Estimates, from a fitted model

Columns: ML-estimated mean atomic volume [Å³ per atom]; ML-estimated thermal conductivity [W/m·K]
Cu1 O7 P2 Pb1 = 12.42, 2.32
F24 N4 Ni1 O4 Sb2 = 13.70, 1.05
Ge1 Na1 O4 Tb1 = 14.13, 3.33
SrTiF6 = 13.67, 2.02
BeH5C2SI3 (P21/c) = 19.73, 1.44
Ag2 Na1 Si1 = 18.78, 37.4
I11 K1 Ta6 (P6₃22, hexagonal) = 34.2, 0.96
Cr1 H2 O5 Sr1 = 11.95, 1.79